Estimated by a model fitted to DFT

ML-predicted r2SCAN+rVV10 predicts that Pm-3m PrHg(100) on F-43m InP(110) (remark: this method failed a lab check: work of separation) has a work per unit area to separate the interface into two free surfaces of 2.09 J/m².
ML-predicted r2SCAN+rVV10 predicts that orthorhombic V3B4 (110) on a cubic CsBr (100) substrate (remark: this method failed a lab check: work of separation) has a work per unit area to separate the interface into two free surfaces of 0.49 J/m².
ML-predicted r2SCAN+rVV10 predicts that orthorhombic SrSnO3 (001) on a cuprite Cu2O (110) substrate has a work per unit area to separate the interface into two free surfaces of 1.51 J/m².
ML-predicted r2SCAN+rVV10 predicts that Ag (001) in contact with OsB2 (110) (ruthenium diboride structure) (remark: this method has passed no lab check, and failed one on pairs that react) has a reversible work per unit area to separate the interface into two free surfaces of 2.46 J/m².
ML-predicted r2SCAN+rVV10 predicts that tetragonal Nb4N5 (001) on a tetragonal V5Si3 (100) substrate has a work per unit area to separate the interface into two free surfaces of 3.42 J/m².
ML-predicted r2SCAN+rVV10 gives P63/mmc Be(10-10) on P63/mmc V2GaC(0001) a work per unit area to separate the interface into two free surfaces of 4.59 J/m².
ML-predicted r2SCAN+rVV10 gives L12 CuAu3 (111) on an orthorhombic TlAgTe (101) substrate (remark: this method failed a lab check: work of separation) a work per unit area to separate the interface into two free surfaces of 1.12 J/m².
ML-predicted r2SCAN+rVV10 gives B2 HoRh (111) on a rhombohedral Sr2NI (0001) substrate (remark: this method failed a lab check: work of separation) a work per unit area to separate the interface into two free surfaces of 0.75 J/m².
ML-predicted r2SCAN+rVV10 gives Fm-3m YSb(100) on Fd-3m LaRu2(100) a work per unit area to separate the interface into two free surfaces of 1.89 J/m².
ML-predicted r2SCAN+rVV10 predicts that tetragonal ZrAl3 (101) on a tetragonal CoPt (101) substrate has a work per unit area to separate the interface into two free surfaces of 3.65 J/m².
ML-predicted r2SCAN+rVV10 gives hcp Os (10-10) on a tetragonal Cu2HgSiTe4 (110) substrate (remark: this method failed a lab check: work of separation) a work per unit area to separate the interface into two free surfaces of 2.2 J/m².
ML-predicted r2SCAN+rVV10 gives α-CdP2 (100) on a cubic MgS (100) substrate a work per unit area to separate the interface into two free surfaces of 0.53 J/m².
ML-predicted r2SCAN+rVV10 gives I4/mmm In(101) on Pm-3m LaSn3(100) a work per unit area to separate the interface into two free surfaces of 1.25 J/m².
ML-predicted r2SCAN+rVV10 gives orthorhombic InBr (010) on a rhombohedral Sb2Te3 (0001) substrate a work per unit area to separate the interface into two free surfaces of 0.32 J/m².
ML-predicted r2SCAN+rVV10 gives M-LiTa3O8 (110) on a Ruddlesden-Popper Ba2ZrS4 (001) substrate a work per unit area to separate the interface into two free surfaces of 0.48 J/m².
ML-predicted r2SCAN+rVV10 gives Ni (001) in contact with TiSi-terminated Ti5Si3 (10−11) (Mn5Si3 structure) (remark: this method has passed no lab check, and failed one on pairs that react) a reversible work per unit area to separate the interface into two free surfaces of 4.36 J/m².